Surrogate-model predictions

ML-predicted r²SCAN+rVV10 predicts that a film of cubic strontium oxide (100) on tetragonal germanium dioxide (100) has an interfacial work of separation of 0.61 J/m^2. ML-predicted r²SCAN+rVV10 gives Pm-3m FeNi3(100) on Fm-3m Au(111) an interfacial work of separation of 3.54 J/m^2. ML-predicted r²SCAN+rVV10 gives a film of tetragonal zinc fluoride (110) on tetragonal Ba$_2$ZnN$_2$(101) an interfacial work of separation of 0.7 J/m^2. ML-predicted r²SCAN+rVV10 gives R32 Ni3S2(10-11) on I4/mcm W2B(211) an interfacial work of separation of 3.12 J/m^2. ML-predicted r²SCAN+rVV10 gives a film of hexagonal niobium disilicide (0001) on cubic indium phosphide (111)B (remark: this method failed a lab check: work of separation) an interfacial work of separation of 2 J/m^2. ML-predicted r²SCAN+rVV10 gives Pm-3m VRh3(110) on R-3m Ti5Al2C3(0001) an interfacial work of separation of 5.24 J/m^2. ML-predicted r²SCAN+rVV10 predicts that Be(0001) on BaO-ended BaSnO3(001) (cubic perovskite structure) (remark: this method failed a lab check: a work of adhesion's change between two substrates) has an interfacial work of separation of 0.78 J/m^2. ML-predicted r²SCAN+rVV10 gives Pm-3m NbO(100) on Fd-3m YPt2(100) an interfacial work of separation of 3.45 J/m^2. ML-predicted r²SCAN+rVV10 gives P42/n Nb3Si(100) on Im-3m Cs(110) an interfacial work of separation of 0.79 J/m^2. ML-predicted r²SCAN+rVV10 predicts that a film of C15 HfMo$_2$(111) on trigonal hafnium disulfide (0001) (remark: this method failed a lab check: work of separation) has an interfacial work of separation of 1.99 J/m^2. ML-predicted r²SCAN+rVV10 gives Pm-3m ThTe(110) on Cmcm ScGe2(021) an interfacial work of separation of 2.04 J/m^2. ML-predicted r²SCAN+rVV10 predicts that a film of cubic MgAg(111) on cubic gallium arsenide (111)A (remark: this method failed a lab check: work of separation) has an interfacial work of separation of 1.64 J/m^2. ML-predicted r²SCAN+rVV10 predicts that a film of wurtz-stannite Cu$_2$MgSiS$_4$(010) on stannite silver zinc tin sulfide (110) has an interfacial work of separation of 0.51 J/m^2. ML-predicted r²SCAN+rVV10 predicts that a film of tetragonal FeNi(001) on tetragonal Ba$_2$OTe(001) (remark: this method failed a lab check: work of separation) has an interfacial work of separation of 0.63 J/m^2. ML-predicted r²SCAN+rVV10 predicts that a film of hexagonal chromium aluminum carbide (10$\bar{1}$0) on rhombohedral antimony(0001) has an interfacial work of separation of 0.86 J/m^2. ML-predicted r²SCAN+rVV10 gives the hafnium(0001)/yttrium disilicate (110) (thortveitite structure) interface (remark: this method failed a lab check: a work of adhesion's change between two substrates) an interfacial work of separation of 1.62 J/m^2.